Estimates from a network trained on simulations for real and hypothetical materials (not calculations):

When the trigonal CaI2(0001)/cubic BaF2(110) heterojunction is calculated with ML-r²SCAN+rVV10 with HSE06 band edges, the Ev(CaI2) - Ev(BaF2) is 1.66 eV.

When Pnma CaMnO3(010) on R-3m KDyS2(10-14) is calculated with ML-r²SCAN+rVV10 with HSE06 band edges (remark: 4f levels left out), the Ev(CaMnO3) - Ev(KDyS2) is -1.53 eV.

We ran ML-r²SCAN+rVV10 with HSE06 band edges on P42/mnm MnO2(110) on F-43m TiNiSn(100) and found that its Ev(MnO2) - Ev(TiNiSn) is -1.04 eV.

When the trigonal MgCl2(0001)/rhombohedral CdCN2(01-12) heterojunction, coincidence cell 2 is calculated with ML-r²SCAN+rVV10 with HSE06 band edges, the Ev(MgCl2) - Ev(CdCN2) is -3.41 eV.

We ran ML-r²SCAN+rVV10 with HSE06 band edges on Fd-3m Si(110) on Fddd Sc2Se3(001) and found that its Ev(Si) - Ev(Sc2Se3) is 0.64 eV.

When the cubic BaSe(100)/cubic Bi4Si3O12(100) heterojunction is calculated with ML-r²SCAN+rVV10 with HSE06 band edges, the Ev(BaSe) - Ev(Bi4Si3O12) is 1.87 eV.

When the cubic YN(100)/antiperovskite Sr3BiN(100) heterojunction is calculated with ML-r²SCAN+rVV10 with HSE06 band edges, the Ev(YN) - Ev(Sr3BiN) is -1.01 eV.

When the orthorhombic MgB4(100)/tetragonal CuGaS2(110) heterojunction is calculated with ML-r²SCAN+rVV10 with HSE06 band edges, the Ev(MgB4) - Ev(CuGaS2) is 1.61 eV.